Estimates from a network trained on simulations (not simulated directly):

When a (010) slab of ScWSe4 [Pmmn, no. 59] is calculated with ML-r²SCAN+rVV10, the surface energy is 0.18 J/m2.
When Y2Co5As2 [P4/mmm] is calculated with ML-r²SCAN, the G is 59 GPa.
When Ni2WO5 [Cc] is calculated with ML-r²SCAN+U, the average electron effective mass is 4.2 m_0.
We ran ML-r²SCAN+rVV10 on a-Te63Mg37 (remark: a learned potential made the glass) and found that its density is 4.63 g/cm^3.
When Sr3La2Cu2BPd7 [Pnma] is calculated with ML-r²SCAN, the E_f is -0.59 eV/atom.
When Pt3Ru on amorphous HfO2 with 2 O/nm² between them is calculated with ML-r²SCAN (remark: a learned potential made the glass; this method failed a lab check), the effective work function is 5.33 eV.
When the CrB4 (100) (Pnnm)/Cu2HgSiS4 (010) (Pmn2_1) contact is calculated with ML-r²SCAN+rVV10 with HSE06 band edges (remark: this method failed a lab check), the n-type SBH is 0.73 eV.
When Gd(Ga) in Ga9Hg2Te12Pb [P3m1, no. 156] (in the growth that favours it most) is calculated with ML-r²SCAN+rVV10 with HSE06 band edges (remark: further charges may be stable), the defect formation energy at mid-gap is 1.31 eV.
When Cmcm BaPd(010) on Fd-3m Co3O4(110) is calculated with ML-r²SCAN+rVV10 (remark: this method failed a lab check), the work of separation is 2.02 J/m2.
We ran ML-r²SCAN+rVV10 on BiTl2SbTe4 [C2, no. 5] (at 300 K) and found that its κ_lat without phonon-isotope scattering is 0.60 W/m·K.
When P4/nmm ThOTe(001) on C2/m Al2Se3(100) is calculated with ML-r²SCAN+rVV10 with HSE06 band edges, the VBO (film relative to the substrate) is 0.49 eV.
We ran ML-r²SCAN on a (11-22) slab of LaGaTeO6 [P312, no. 149] (from the bulk band edges) and found that its valence band maximum below the vacuum level is 7.49 eV.